Surrogate-model predictions

Formula  Space group  Case  Functional  Remark  Result
4H-SiC  -  P on Si's site next to Sb on C's site  estimated HSE06  shallow levels aren't counted  ε(+2/0) above the valence band maximum 2.64 eV
zinc-blende GaAs  F-43m  Se on As's site next to a vacancy of Ga  surrogate HSE06  -  binding energy (positive if they attract) (Se_As(+1) + v_Ga(-1) → Se_As–v_Ga(0)) 0.93 eV
monoclinic HfO2  -  Ni atom occupying a Hf site paired with W substituting for Hf  estimated HSE06  -  binding energy when E_F lies at mid-gap 1.14 eV
bixbyite In2O3  Ia-3  nearest-neighbour pair of La on the In sublattice and Sc occupying one In site  ML-estimated HSE06  -  binding energy (positive if they attract) (between neutral defects) 0.1 eV
zinc-blende InP  -  Sr_In with a neighbouring V_In [-4]  ML-estimated HSE06  -  activation energy for migration 2.06 eV
2H-MoS2  P63/mmc  Re on Mo's site next to Sc on Mo's site  surrogate HSE06  -  pair binding energy at total charge 0 0.48 eV
quartz (SiO2)  P3_221  complex of Y replacing Si and interstitial vanadium  ML-estimated HSE06  shallow levels aren't counted  (-/2-) defect level above the top of the valence band 7.6 eV
Al2O3  -  interstitial N atoms in the +1 charge state, corundum  surrogate r2SCAN  -  migration barrier 2.52 eV
baddeleyite (ZrO2)  -  In_Zr-Sc_Zr pair  ML-predicted HSE06  -  binding energy (positive if they attract) (In_Zr(0) + Sc_Zr(0) → In_Zr–Sc_Zr(0)) 1.02 eV
C-type Y2O3  -  complex of an iron atom occupying an yttrium site and silicon at an yttrium site  surrogate HSE06  shallow levels aren't counted  transition level above valence band (+2/+1) 1.01 eV
CdTe  F-43m  interstitial Cr carrying total charge +3, zinc-blende  estimated r2SCAN  -  kinetic barrier to long-range diffusion 0.92 eV
wurtzite AlN  -  Mn on Al's site next to interstitial C  estimated HSE06  shallow levels aren't counted  ε(-2/-3) − E_V 4.98 eV
zinc-blende GaSb  -  Cl_Sb substitutional defect as a nearest neighbour of Hf occupying one Ga site  ML-predicted HSE06  -  complex binding energy with E_F at the valence band's top -0.22 eV
argutite (GeO2)  -  single Ge vacancy in the first coordination shell of Zn occupying one Ge site  surrogate HSE06  shallow levels aren't counted  -1/-2 level relative to the VBM 1.71 eV
diamond  -  interstitial B atom, q = 0  ML-HSE06  -  migration barrier 1.45 eV
rhombohedral LaAlO3  -  nearest-neighbor pair of a Na atom at an interstitial site and Mn substituting for Al  surrogate HSE06  shallow levels aren't counted  +2/+1 level relative to the VBM 1.6 eV
HfZrO4  Pc  Lu_Hf-Sr_Hf pair, an ordered alloy  ML-predicted HSE06  -  fixed-charge binding energy for Lu_Hf(-1) + Sr_Hf(+1) → Lu_Hf–Sr_Hf(0) 0.38 eV
wurtzite ZnO  -  Zn at an interstitial site paired with one Ta atom in place of a host Zn atom at nearest-neighbour distance  ML-HSE06  shallow levels aren't counted  +4/+3 ionization level above the VBM 1.3 eV
SiGe, ordered as zinc blende (the real alloy is random)  -  Mg at a site normally held by Si immediately neighbouring the Sn_Si substitutional defect  ML-predicted HSE06  -  binding energy (positive if they attract) (Mg_Si(0) + Sn_Si(0) → Mg_Si–Sn_Si(0)) 0.1 eV
diamond cubic Si  -  Co_i-Mn_i complex  ML-estimated HSE06  -  binding energy in the neutral charge state 0.75 eV
wurtzite GaN  P63mc  Sr on Ga's site next to interstitial N  ML-predicted HSE06  -  pair binding energy for a Fermi level at the conduction band's bottom -0.24 eV
Ga2O3  C2/m  Cr interstitial with charge +4, β-phase  surrogate HSE06  -  migration barrier 1.24 eV
zircon-type HfSiO4  -  single In atom replacing Si paired with the S_O substitutional defect at nearest-neighbour distance  ML-estimated HSE06  -  binding energy of the neutral pair 1.9 eV
crystalline InGaZnO4, with Ga and Zn ordered in rows  -  single B atom replacing In adjacent to La occupying one Zn site  ML-HSE06  -  fixed-charge binding energy for B_In(+1) + La_Zn(+1) → B_In–La_Zn(+2) 0.28 eV